a-SiO2/(In,Nb)Ox/a-HfO2 (interlayer with In:Nb = 50:50 and 10.9×10¹⁴ cations cm⁻²)
functional: ML-r²SCAN
remark: a learned potential made the glass; this method failed a lab check; the HfO2 is largely crystalline
threshold shift: -0.139 V

a-SiO2/a-HfO2 heterostructure with a ternary oxide interlayer of 75 cation% Cu and 25 cation% B
functional: ML-r²SCAN
remark: a learned potential made the glass; this method failed a lab check; the HfO2 is largely crystalline
threshold shift: -0.488 V